| crystal | symmetry | theory | remark | result |
|---|---|---|---|---|
| manganous phosphate (Mn3(PO4)2) | P21/c | ML-r2SCAN+U and HSE06 | - | low-frequency dielectric constant 10.2 |
| AgCoAsS3 | P21/m | ML-r2SCAN+rVV10 | - | hole effective mass m_h* 1.29 m₀ |
| TiC(100)–GeSe monolayer interface | - | ML-r2SCAN+rVV10 with HSE06 band edges | this method failed a lab check | φ_Bn 1.25 eV |
| MoOS | P-3m1 | ML-r2SCAN+rVV10 | - | electron effective mass m* 0.93 m₀ |
| Th5Si5Ir3Rh2 | P4/nmm | ML-DFT-r2SCAN | - | heat of formation -1.09 eV atom⁻¹ |
| Rb7MgMn4Br8Cl9 | P-4 | ML-r2SCAN+U+rVV10 | - | electron effective mass m* 0.66 m₀ |
| R32 Ni3S2(21-31) on top of P63mc CdSe(0001)A | - | ML-r2SCAN+rVV10 with HSE06 band edges | this method failed a lab check | φ_Bn 0.30 eV |
| Ge0.96875Sn0.03125/AlAs on Al0.4375Ga0.5625P(001) | - | ML-HSE06 with spin–orbit coupling | this method failed a lab check | E_v(first layer) - E_v(second layer) 1.38 eV |